Estimates, from a fitted model

# ML-estimated band gap [electron volts]; ML-estimated linear thermal expansion coefficient [×10⁻⁶ K⁻¹]; ML-estimated thermal conductivity [W/(m K)]; ML-estimated high-frequency dielectric constant
Ce7.6La0.4Sb2S15 1.86 13.2 0.85 7.3
FeGa2.7Al0.3 0.39 13.7 6.0 20.1
Ba4As3S8Cl 2.40 18.3 0.80 4.98
K2PdS10 1.81 28.4 1.55 5.2
InAs0.76Sb0.24 0.20 4.8 8.0 12.9
Zn2N0.96P0.04Cl (No. 33) 3.20 11.6 4.07 4.03
YCuFS 2.67 14.4 2.08 5.8
Ca2GaNbO6 3.88 10.0 3.04 4.27
CsY(TeO3)2 3.64 17.7 1.20 3.49
Lu0.98Nd0.02VO4 3.77 4.7 7.4 3.99
Li0.8K0.2CaAs 1.58 18.1 2.88 7.3
Rb2Al3AgSe6 2.72 20.3 0.61 4.34
Zn10Si16(B2O17)3 6.50 6.9 2.98 2.67
Cd3SnI8 2.73 26.7 0.406 5.6
H18PtC15I2N11 2.21 26.4 2.47 3.19
Zn0.43Cd0.57O 2.88 10.1 7.0 4.63
La3GaNiTe7 0.51 12.2 0.76 9.6
RbBe4As3 1.40 18.1 5.6 7.8
Cd0.15Ca0.85O 5.14 13.1 5.6 3.60
Cu0.03As1.94Te2.793Se0.147 0.68 18.4 0.90 39.3
BaAgAs0.25P0.75 0.97 14.9 2.07 10.9
P2S3 (P21/c) 3.13 25.4 2.90 5.7
Ba8Sb6P4Se9O18 2.39 14.6 1.29 4.44
SrFeSO 1.41 12.0 2.77 4.94
Al0.84B0.16N 5.84 4.8 10.1 4.16
Nd2S2.25O0.75 2.89 11.3 2.08 6.2
LaAgSe2 1.74 14.8 0.92 8.0
Cs2Na0.3K0.7InBr6 3.50 35.4 0.437 2.97
SrCa5Sb4 1.44 16.9 2.00 8.3
GePbS2 1.32 13.3 0.84 10.1
CeS3O 1.91 14.2 1.58 5.9
Tl0.8448K0.0352Ag0.1GaTe2 0.94 17.3 0.460 10.9